Estimates, from a fitted model

# ML-estimated hardness [GPa]; ML-estimated formation enthalpy [eV atom⁻¹]; ML-estimated coefficient of thermal conductivity [W/(cm K)]; ML-estimated bulk modulus B [GPa]; ML-estimated Young modulus [GPa]
Br2NiO6 is 3.18 -0.25 0.0298 32 52
Cs9LaSe6 is 0.62 -1.48 0.00472 16 18.0
Nd2CdGe2 [P4/mbm, No. 127] is 4.03 -0.79 0.106 73 113
Tl2Sn(PS3)2 is 0.74 -0.42 0.0061 21 28.4
Ti3Si2Sn is 9.7 -0.67 0.094 130 207
YC2O2 is 4.94 -1.90 0.069 90 94
SmSb2Pt is 3.45 -0.96 0.098 100 95
CoMoC2 [P-6m2, No. 187] is 16.3 -0.05 0.304 290 381
ZrTi4C5 is 28.0 -0.97 0.341 230 432
NdBiSe2O is 1.96 -1.74 0.0142 64 75
CaNd2Hg2O4F4 is 4.08 -2.94 0.0134 110 98
Nb2SnB is 7.2 -0.49 0.301 170 233
SbSO [P2_13, No. 198] is 2.15 -0.87 0.0181 26 41.7
Zr0.92Hf0.08B2 is 20.5 -1.07 1.10 240 514
Hf0.02Y0.98 is 0.426 -0.09 0.123 42 63
CeIr2C is 7.6 -0.62 0.073 190 159
BiPt2 is 2.55 -0.16 0.110 160 112
N0.7Cr0.3 is 23.3 -0.26 0.276 270 474
Al1.86Sn0.14O3 is 15.6 -3.33 0.081 210 311
ScAg3 is 1.53 -0.21 0.54 90 93
FeCoPdCr is 1.93 -0.04 0.182 160 195
HoAs2 [P6/mmm, No. 191] is 4.71 -1.04 0.075 80 114
BSbPt is 9.6 -0.17 0.183 160 187
Zr3GeC2 is 4.12 -1.02 0.270 180 282
Ni0.8Pd0.2 is 1.32 -0.03 1.23 180 197
La2MgSi2 is 5.1 -0.71 0.0327 65 107
Ge2P is 4.22 -0.07 0.120 44 87
YMn6Sn4.2Ge1.8 is 4.18 -0.27 0.061 71 125
ScW2 is 8.7 -0.03 0.315 200 210
HfN0.094C0.846 [Fm-3m, No. 225] is 28.1 -1.18 0.321 240 445
TbAl2Rh2 is 5.5 -0.94 0.316 130 119
Al2Ni is 7.5 -0.47 0.91 120 145